# ML estimates (not calculations)

Crystal & Space group & Functional & Result \\
\hline
triclinic Al3AuFe8Rh4 & No. 2 & ML-r2SCAN & transverse sound speed 2.73 km/s \\
C11H11N3O7 & P-1 & ML-HSE06 & refractive index 1.665 \\